| Compound | Theory | Remark | Threshold shift [V] |
|---|---|---|---|
| amorphous SiO$_{2}$/HfO$_{2}$ stack with a layer of zirconium oxide | ML-DFT (r2SCAN) | a learned potential made the glass; this method failed a lab check; the HfO2 is largely crystalline | -0.091 |
| amorphous SiO2/HfO2 with an oxide layer of 75% Sr and 25% Bi | ML-DFT (r2SCAN) | a learned potential made the glass; this method failed a lab check; the HfO2 is largely crystalline | -1.141 |
| amorphous SiO$_{2}$–HfO$_{2}$ dielectric stack whose molybdenum oxide interlayer contains 10.9×10¹⁴ cations per square centimetre | ML-DFT (r2SCAN) | a learned potential made the glass; this method failed a lab check; the HfO2 is largely crystalline | -0.245 |
| amorphous SiO2/HfO2 with an oxide layer of 75% P and 25% Mg | ML-DFT (r2SCAN) | a learned potential made the glass; this method failed a lab check; the HfO2 is largely crystalline | -0.414 |